These calculated values have been blurred a little, so none is exact.

Method: approximate r2SCAN+rVV10; property: unrelaxed work of separation; structure: 1L-MoSe$_{2}$ contacted by CuZn(110); value: about 1.55 J/m².
The migration barrier (in all three dimensions) that approximate r2SCAN assigns to the Mg–vacancy pair moving on the B sublattice in zinc blende boron arsenide (-4 charge state) (remark: The guest and the vacancy have formal charges of one sign, so they may repel, and be kept together only by the definition; The r2SCAN search in 216 sites also met a path whose top is at only about 3.3 eV; The program warned of excitonic_instability at the lowest form or on the highest hop, so an electronic state may not be the lowest; At the highest saddle the closed shell isn't the lowest electronic state; In r2SCAN a state with 2 unpaired electrons is lower at the lowest form or the saddle, and no path was calculated in it) is about 3.9 eV.
Next is a complex of a vacancy on the In sublattice and a H interstitial in bixbyite indium oxide (Ia$\bar{3}$) (remark: the host may rearrange around v_In–H_i(+2); the host may rearrange around v_In(+1)), where approximate r2SCAN puts the binding energy (positive if they attract) (v_In(+1) + H_i(+1) → v_In–H_i(+2)) at 0.60 eV.
Entry for H_i at the Si$_{0.5}$Ge$_{0.5}$/Si(001) heterointerface (at a coverage of 0.84 × 10¹⁴ atoms cm⁻²) (remark: the alloy is an ordered stand-in): approximate r2SCAN segregation energy (from the interior of Si0.5Ge0.5) = about -0.10 eV.
Approximate r2SCAN predicts the segregation energy (from the interior of Si0.5Ge0.5) for Cl as an interstitial at the interface of Si0.5Ge0.5 on Si(111) (0.65×10¹⁴ per cm²) (remark: the alloy is an ordered stand-in) to be about 0.1 eV.
In the approximate r2SCAN description of a complex of Nb incorporated on the Zr sublattice and Y incorporated on the Zr sublattice in monoclinic zirconia (P2$_{1}$/c), the lowest energy found relative to the nearest pair (charge 0, 4.56 Å apart) is 0.1 eV.
Method: approximate r2SCAN; property: segregation energy (from the interior of GaN); structure: Cd substituting for Al or Ga at the AlN/GaN(0001) interface (at a coverage of 2.85 × 10¹⁴ atoms cm⁻²); value: about -0.09 eV.
If approximate r2SCAN is used for diffusion of interstitial Si in monoclinic zirconia (+4 charge state), the resulting migration barrier (within the (1 0 0) plane) is about 2.0 eV.
The entry for the Ru(10$\bar{1}$2) GB with P_i at site 2 records the approximate r2SCAN (VASP, on a learned potential's structure, cutoff ev: 450, mesh ang: 32, semicore: True) segregation energy per defect as -1.1 eV.
Modelling the Al–vacancy pair moving on the Ga sublattice in gallium nitride (GaN) (-3 charge state) with approximate r2SCAN, one finds that the migration barrier (within the (0 0 1) plane) is 2.37 eV.
For a film of α-Ta(100) on t-HfO$_{2}$(001) (remark: this method failed a lab check: work of separation), the work of separation at the approximate r2SCAN+rVV10 level of theory is about 2.83 J/m².
For the binding energy (positive if they attract) (Ga_Zr(-1) + Ge_Zr(-2) → Ga_Zr–Ge_Zr(-3)) for a complex of Ga incorporated on the Zr sublattice and Ge incorporated on the Zr sublattice in monoclinic zirconia (P2$_{1}$/c), the approximate PBE0 value is about -0.29 eV.
Entry for Sb for Si in plane 1 (site 2, with 2 Ni and 3 Si as neighbours) at a contact of amorphous Ni0.50Si0.50 on Si, sample 4: approximate r2SCAN (VASP, relaxed) segregation energy from the bulk = about -0.6 eV.
In this work, the segregation energy (from the interior of Ge) for the Ge/Si(111) heterojunction with Se on an interfacial Ge or Si site (at a coverage of 1.95 × 10¹⁴ atoms cm⁻²) at the approximate r2SCAN level is -0.20 eV.
The approximate r2SCAN (VASP, unrelaxed, k points: 4) data give the segregation energy from the bulk for the phosphorus impurity occupying germanium site 3 in plane 5, surrounded by 2 Ge and 2 Si, at an amorphous Ti$_{0.50}$(Si,Ge)0.50 contact on Si$_{0.5}$Ge$_{0.5}$ (sample 22) as about -0.1 eV.
Approximate r2SCAN puts the binding energy (positive if they attract) (Y_Hf(-1) + Y_Hf(-1) → Y_Hf–Y_Hf(-2)) for a complex of Y incorporated on the Hf sublattice and Y incorporated on the Hf sublattice in HZO (HfZrO$_{4}$) (Pc, ordered alloy structure) at 0.10 eV.
If approximate r2SCAN+rVV10 is used for P-31m CdAs2O6(10-10) on Fm-3m PbPo(100), the resulting work of separation is 0.32 J/m².
Approximate HSE06 predicts the transition level above valence band (0/-1) for Sc incorporated on the Al sublattice in aluminum nitride (AlN) (remark: at or just beyond a band edge in HSE06) to be 5.46 eV.
